crystal & space group & system & theory & defect formation energy [eV] \\
\hline
YVO2 & #166 & neutral Va_O, O-rich & ML-r2SCAN & 6.37 \\
BaBiAs2 & #12 & neutral Va_Bi, Bi-rich & ML-r2SCAN+rVV10 & 1.24 \\
Mg2Ge3O8 & #212 & neutral Va_O, O-rich & ML-r2SCAN & 4.89 \\
Ti2Rh & I41/amd & neutral Rh vacancy, Rh-rich & ML-PBEsol & 3.41 \\
MnSiO4 & Pnma & neutral Si vacancy, Si-rich & ML-r2SCAN+U & 12.60 \\
Mg3WN4 & P-43m & neutral N vacancy, N-rich & ML-r2SCAN & 4.30 \\
Rb3Ba6In2Cu5Sn9 & #3 & neutral Va_Sn, Sn-rich & ML-r2SCAN & 1.45 \\
Y2Ru3Ge5 & Ibam & neutral Ru vacancy, Ru-rich & ML-r2SCAN & 1.51 \\
Zr4NbC5 & #166 & neutral Va_Nb, Nb-rich & ML-r2SCAN & 6.59 \\
BiIr2O7 & #15 & neutral Va_O, O-rich & ML-r2SCAN & 1.47 \\
ScC2 & #139 & neutral Va_C, C-rich & ML-r2SCAN & 0.28 \\
Ba3Rh4Au11 & #189 & neutral Va_Rh, Rh-rich & ML-r2SCAN & 0.07 \\
ScAlO3 & #161 & neutral Va_O, O-rich & ML-r2SCAN & 7.09 \\
Y3Al2Se7 & P3 & neutral Se vacancy, Se-rich & ML-r2SCAN+rVV10 & 3.19 \\
VFe6Rh & #123 & neutral Va_Rh, Rh-rich & ML-r2SCAN & 2.57 \\
InSb & P63mc & neutral In vacancy, In-rich & ML-r2SCAN+rVV10 & 2.38 \\
Sr3Ru2O9 & #166 & neutral Va_O, O-rich & ML-r2SCAN & 0.62 \\
Sr3Pd4Si4 & #47 & neutral Va_Sr, Sr-rich & ML-r2SCAN & 3.21 \\
Zr2Se3 & #12 & neutral Va_Se, Se-rich & ML-r2SCAN & 3.83 \\
Mg2Ge3O7 & P-1 & neutral O vacancy, O-rich & ML-r2SCAN & 3.59 \\
La2HfO4 & R3m & neutral O vacancy, O-rich & ML-HSE06 & 6.24 \\
Y5Ge2Al12 & C2/m & neutral Ge vacancy, Ge-rich & ML-r2SCAN & 1.55 \\
ScCuAl4 & #63 & neutral Va_Al, Al-rich & ML-r2SCAN & 0.89 \\
Sr2CrCu2Ni7 & #160 & neutral Va_Ni, Ni-rich & ML-r2SCAN & 0.75 \\